According to ML-r2SCAN+rVV10, orthorhombic CsAs2S3 (space group #44) has a hole mass of 2.21 m_e.
At the ML-DFT-r2SCAN level, monoclinic V2BeO6 (space group #9) shows a hole mass of 5.0 m_e.
At the ML-r2SCAN+rVV10 level, wittichenite (Cu3BiS3) shows a hole mass of 1.35 m_e.
At the ML-r2SCAN+rVV10 level, NaBH4 (space group I4/m) shows a hole mass of 2.78 m_e.
At the ML-r2SCAN+rVV10 level, monoclinic Pd5P8S2 (space group #14) shows a hole mass of 0.88 m_e.
According to ML-DFT-r2SCAN, K3LiSi4 (space group Cmcm) has a hole mass of 1.10 m_e.
At the ML-r2SCAN+U+rVV10 level, monoclinic Pt2Co2VCsBr15 (space group #15) shows a hole mass of 7.8 m_e.
According to ML-DFT-r2SCAN, orthorhombic Ga3ScLa2Se6S3 (space group #23) has a hole mass of 0.76 m_e.
At the ML-r2SCAN+rVV10 level, triclinic Bi2GeTeO8 (space group #2) shows a hole mass of 1.77 m_e.
At the ML-r2SCAN+rVV10 level, orthorhombic Cd5Te4S (space group #44) shows a hole mass of 0.57 m_e.
At the ML-DFT-r2SCAN level, monoclinic K3TeSeSBr (space group #6) shows a hole mass of 2.21 m_e.
At the ML-DFT-r2SCAN level, monoclinic CaTl2F8 (space group #12) shows a hole mass of 5.2 m_e.